Estimates for ideal, clean interfaces

1. film of Cu(111) on Ti-ended Ti$_5$Si$_3$(0001): estimated r²SCAN+rVV10 (remark: this method has passed no lab check, and failed one on pairs that react) work of separation W$_{sep}$ 2.9 J m-2
2. Fm-3m Na2O(111) on R-3m RbLuO2(0001): estimated r²SCAN+rVV10 work of separation W$_{sep}$ 0.5 J m-2
3. hexagonal Mo$_2$GaC(0001) on tetragonal V$_5$Si$_3$(101): estimated r²SCAN+rVV10 work of separation W$_{sep}$ 5.1 J m-2
4. cubic LaSb(100) on monoclinic HfO$_2$(11$\bar{1}$): estimated r²SCAN+rVV10 (remark: this method failed a lab check: work of separation) work of separation W$_{sep}$ 0.8 J m-2
5. tetragonal Nb$_5$Se$_4$(110) on cubic Sr$_3$SnO(110): estimated r²SCAN+rVV10 work of separation W$_{sep}$ 1 J m-2
6. P63/mmc CrSb(0001) on P21/m ZrS3(001): estimated r²SCAN+rVV10 (remark: this method failed a lab check: work of separation) work of separation W$_{sep}$ 1.4 J m-2
7. film of In(101) on CaCO$_3$(10$\bar{1}$4): estimated r²SCAN+rVV10 (remark: this method failed a lab check: a work of adhesion's change between two substrates) work of separation W$_{sep}$ 0.4 J m-2
8. Pnma Pd3B(001) on Fm-3m Na2O(110): estimated r²SCAN+rVV10 (remark: this method failed a lab check: work of separation) work of separation W$_{sep}$ 2 J m-2
9. hexagonal SrPd$_5$(0001) on cubic LaMg(100): estimated r²SCAN+rVV10 work of separation W$_{sep}$ 4 J m-2
10. monoclinic CuAl(001) on rhombohedral RbDyO$_2$(0001): estimated r²SCAN+rVV10 (remark: this method failed a lab check: work of separation) work of separation W$_{sep}$ 0.4 J m-2
11. fcc Au(110) on cubic BaTe(100): estimated r²SCAN+rVV10 (remark: this method failed a lab check: work of separation) work of separation W$_{sep}$ 1.1 J m-2
12. cubic MgPd(110) on half-Heusler TaRuSb(110): estimated r²SCAN+rVV10 (remark: this method failed a lab check: work of separation) work of separation W$_{sep}$ 3 J m-2
13. tetragonal Mo$_3$B$_2$(100) on δ-Ni$_2$Si(001): estimated r²SCAN+rVV10 work of separation W$_{sep}$ 4.8 J m-2
14. orthorhombic YSi(001) on orthorhombic Sr$_3$As$_4$(010): estimated r²SCAN+rVV10 (remark: this method failed a lab check: work of separation) work of separation W$_{sep}$ 1 J m-2
15. Fm-3m Ca(100) on Pnma Ru4Si3(001): estimated r²SCAN+rVV10 work of separation W$_{sep}$ 2.7 J m-2
16. cubic TaN(100) on trigonal SrZn$_2$As$_2$(0001): estimated r²SCAN+rVV10 (remark: this method failed a lab check: work of separation) work of separation W$_{sep}$ 1.2 J m-2
17. trigonal MgBe$_2$N$_2$(0001) on c-BN(111)B: estimated r²SCAN+rVV10 work of separation W$_{sep}$ 3.9 J m-2
18. L12 NbIr$_3$(110) on trigonal Pr$_2$O$_2$Se(0001): estimated r²SCAN+rVV10 (remark: this method failed a lab check: work of separation) work of separation W$_{sep}$ 2 J m-2
19. cubic LaPt$_2$(110) on TiSi$_2$(021) [Cmcm]: estimated r²SCAN+rVV10 work of separation W$_{sep}$ 3.2 J m-2
20. film of Y(0001) on polar orthorhombic hafnia-structured HfO$_2$(110): estimated r²SCAN+rVV10 (remark: this method failed a lab check: a work of adhesion's change between two substrates) work of separation W$_{sep}$ 2.3 J m-2
21. Pm-3m LaPb3(111) on Fd-3m Si(111): estimated r²SCAN+rVV10 (remark: this method failed a lab check: work of separation) work of separation W$_{sep}$ 2 J m-2
22. tetragonal CuInSe$_2$(110) on orthorhombic BiInO$_3$(010): estimated r²SCAN+rVV10 work of separation W$_{sep}$ 1.1 J m-2
23. CrB-type TaB(111) on orthorhombic YF$_3$(010): estimated r²SCAN+rVV10 (remark: this method failed a lab check: work of separation) work of separation W$_{sep}$ 0.8 J m-2
24. cubic RuS$_2$(100) on orthorhombic Cs$_2$Se$_3$(010): estimated r²SCAN+rVV10 work of separation W$_{sep}$ 0.6 J m-2
25. Fd-3m YPt2(110) on I222 Ag2BaSnSe4(001): estimated r²SCAN+rVV10 (remark: this method failed a lab check: work of separation) work of separation W$_{sep}$ 1.4 J m-2
26. orthorhombic NiGe(101) on fluorite-type PtIn$_2$(111): estimated r²SCAN+rVV10 work of separation W$_{sep}$ 1.9 J m-2
27. tetragonal ScPO$_4$(100) on hexagonal WSe$_2$(0001): estimated r²SCAN+rVV10 work of separation W$_{sep}$ 0.3 J m-2
28. orthorhombic PdGe(111) on rock-salt PaN(100): estimated r²SCAN+rVV10 work of separation W$_{sep}$ 2.5 J m-2
29. β-ThCl$_4$(101) on tetragonal Cu$_2$HgSiTe$_4$(110): estimated r²SCAN+rVV10 work of separation W$_{sep}$ 0.3 J m-2
30. F-43m TiCoSb(110) on Fm-3m Na2Se(110): estimated r²SCAN+rVV10 work of separation W$_{sep}$ 0.9 J m-2
31. fcc Cu(100) on chalcopyrite AgAlTe$_2$(110): estimated r²SCAN+rVV10 (remark: this method failed a lab check: work of separation) work of separation W$_{sep}$ 1.4 J m-2
32. rock-salt ThP(100) on pyrite-type CuS$_2$(100): estimated r²SCAN+rVV10 work of separation W$_{sep}$ 1.9 J m-2